ML-r²SCAN gives the C_Mo + Mo_C antisite pair in Mo2Ge2C in P63/mmc (charge: 0) a defect formation energy E_form of a closely spaced antisite pair of 7.1 eV.
ML-r²SCAN predicts that the Ti_Pd + Pd_Ti antisite pair in TiPd2 in Immm (charge: 0) has a defect formation energy E_form of a closely spaced antisite pair of 1.1 eV.
ML-r²SCAN predicts that the Sc_Zn + Zn_Sc antisite pair in Sc3ZnC in Imma (charge: 0) has a defect formation energy E_form of a closely spaced antisite pair of 2.9 eV.
ML-r2SCAN+rVV10 predicts that the Na_Sr + Sr_Na antisite pair in Na2SrCaHg2Bi2 in I-42d (charge: 0) has a defect formation energy E_form of a closely spaced antisite pair of 0.3 eV.
ML-r²SCAN predicts that the Ga_Rh + Rh_Ga antisite pair in Zr2ScGa9Rh12 in Pmmn (charge: 0) has a defect formation energy E_form of a closely spaced antisite pair of 1.6 eV.
ML-r²SCAN predicts that the Pr–C antisite pair in Pr₂C₂O₇ in Fd-3m, #227 (charge: 0) has a defect formation energy E_form of a closely spaced antisite pair of 5.5 eV.
ML-r²SCAN predicts that the Ca_Ba + Ba_Ca antisite pair in BaCaMgSn2 in Pbam (charge: 0) has a defect formation energy E_form of a closely spaced antisite pair of 0.5 eV.
ML-r²SCAN predicts that the Re_Zn + Zn_Re antisite pair in Re2Ru3Zn in P4/mmm (charge: 0) has a defect formation energy E_form of a closely spaced antisite pair of 0.0 eV.